Rough figures, taken from calculations and perturbed at random

YOF (R-3m), yttrium-vacancy-assisted migration of yttrium-site silicon, rhombohedral, -2 charge state by approximate HSE → migration energy in the (0 0 1) plane 2.66 eV
Ag (Fm-3m), silver-vacancy-assisted migration of silver-site rhenium, fcc by approximate r²SCAN (remark: The lowest form has the vacancy as far from the guest as the definition allows, so they may repel, and be kept together only by the definition) → ΔEm for 3D migration 1.04 eV
SrTiO3 (I4/mcm), Ar migration by the interstitial mechanism, tetragonal, charge 0 by approximate r²SCAN → migration energy in the (1 -1 0) plane 1.41 eV
ZnTe (F-43m), migration of the calcium interstitial, zinc-blende, +2 charge state by approximate HSE → ΔEm for 3D migration 1.73 eV